amorphous 48.4TiO₂·22.6SiO₂·21.5HfO₂·7.5Al₂O₃ / ML-r2SCAN+rVV10 (remark: a learned potential made the glass) / mass density ρm 4.62 g/cm³